K2PdH4 (space group P42/mnm) by ML-r2SCAN shifted to the HSE06 gap -> n(E ⊥ c) at 589 nm 1.77
MnInReO6 (space group P4/mmm) by ML-r2SCAN+U shifted to the HSE06 gap -> n(E ⊥ c) at 589 nm 2.94
trigonal Ca2(SH)2ICl (space group P3m1) by ML-r2SCAN shifted to the HSE06 gap -> n(E ⊥ c) at 589 nm 1.90
tetragonal potassium cadmium chloride (K2CdCl4) (space group I4/mmm) by ML-r2SCAN+rVV10 shifted to the HSE06 gap -> n(E ⊥ c) at 589 nm 1.67